Machine-learning estimates, not calculations

Task: estimate the surrogate r²SCAN+rVV10 result for Ca(001) on W2C(111) (ζ-Fe2N structure) (remark: this method has passed no lab check, and failed one on pairs that react).
Answer: W_sep 2.4 J/m2

Q: What does surrogate r²SCAN+rVV10 give for Pd2B (101) (Pnnm) on a ThRh3 (111) (Pm-3m) substrate?
A: The W_sep is 4.1 J/m2.

Task: estimate the surrogate r²SCAN+rVV10 result for V3Sb (110) (Pm-3n) on a Rh (111) (Fm-3m) substrate.
Answer: W_sep 6 J/m2

Q: What does surrogate r²SCAN+rVV10 give for NbIr (101) (P4/mmm) on a BaBr2 (001) (Pnma) substrate (remark: this method failed a lab check: work of separation)?
A: The W_sep is 0.8 J/m2.

Task: estimate the surrogate r²SCAN+rVV10 result for SmRh (110) (Pm-3m) on a MnPd (110) (P4/mmm) substrate.
Answer: W_sep 2.9 J/m2

Task: estimate the surrogate r²SCAN+rVV10 result for NiS (02-21) (R3m) on a ZnTe (110) (F-43m) substrate (remark: this method failed a lab check: work of separation).
Answer: W_sep 0.5 J/m2

Q: What does surrogate r²SCAN+rVV10 give for Mg (10-11) (P63/mmc) on an AgScSe2 (10-10) (P-3m1) substrate (remark: this method failed a lab check: work of separation)?
A: The W_sep is 1.3 J/m2.

Q: What does surrogate r²SCAN+rVV10 give for PdCu3 (100) (Pm-3m) on a TiO2 (112) (I41/amd) substrate (remark: this method failed a lab check: work of separation)?
A: The W_sep is 1 J/m2.

Q: What does surrogate r²SCAN+rVV10 give for the interface between Cu (111) and Li2CO3 (001) (remark: this method failed a lab check: a work of adhesion's change between two substrates)?
A: The W_sep is 0.4 J/m2.

Q: What does surrogate r²SCAN+rVV10 give for CaMgC2O6 (10-11) (R-3) on a NaScO2 (0001) (R-3m) substrate?
A: The W_sep is 1.1 J/m2.

Q: What does surrogate r²SCAN+rVV10 give for Pb(001) on LiAlO2(100) (γ-LiAlO2 structure) (remark: this method failed a lab check: a work of adhesion's change between two substrates)?
A: The W_sep is 0.3 J/m2.

Task: estimate the surrogate r²SCAN+rVV10 result for TiGe2 (010) (Fddd) on a BiTaO4 (010) (Pnna) substrate (remark: this method failed a lab check: work of separation).
Answer: W_sep 0.6 J/m2

Task: estimate the surrogate r²SCAN+rVV10 result for P63/mmc Ti2AlC(0001) on R-3m RbTmS2(0001) (remark: this method failed a lab check: work of separation).
Answer: W_sep 0.4 J/m2

Task: estimate the surrogate r²SCAN+rVV10 result for Ni3Sn4 (001) (C2/m) on an AcOCl (001) (P4/nmm) substrate (remark: this method failed a lab check: work of separation).
Answer: W_sep 0.4 J/m2

Task: estimate the surrogate r²SCAN+rVV10 result for Nb3Se4 (10-10) (P63/m) on a MgTe2 (110) (Pa-3) substrate (remark: this method failed a lab check: work of separation).
Answer: W_sep 1.2 J/m2

Task: estimate the surrogate r²SCAN+rVV10 result for FePd (101) (P4/mmm) on a Ga4GeO8 (20-1) (C2/m) substrate (remark: this method failed a lab check: work of separation).
Answer: W_sep 0.8 J/m2